- triclinic Si₁₅H₁₀ClNOS₂ in No. 2: ML-r2SCAN+rVV10 hole mass 2.38 m_e
- monoclinic AgNi(ZrO₃)₂ in No. 15: ML-r2SCAN+U hole mass 4.9 m_e
- orthorhombic Po₂S₅ in No. 60: ML-r²SCAN hole mass 0.77 m_e
- Al2AmCl8 in P2/c: ML-r2SCAN+rVV10 hole mass 48 m_e
- monoclinic Ba₂CdSbP in No. 11: ML-r2SCAN+rVV10 hole mass 0.298 m_e
- triclinic CsRbAgRhF₆ in No. 1: ML-r²SCAN hole mass 17.4 m_e
- Ba3B2As4 in C2/c: ML-r2SCAN+rVV10 hole mass 0.67 m_e
- Ba2MgSeO6 in Fm-3m: ML-r²SCAN hole mass 2.39 m_e
- Al2SiO5 in Pnnm: ML-r2SCAN+U hole mass 3.9 m_e
- monoclinic Sr₂VO₄F in No. 15: ML-r²SCAN hole mass 7.0 m_e
- triclinic C₁₄H₁₅Br₃O₄S in No. 2: ML-r2SCAN+rVV10 hole mass 9.3 m_e
- Ba3Ti5O12 in I41/acd: ML-r2SCAN+U hole mass 9.3 m_e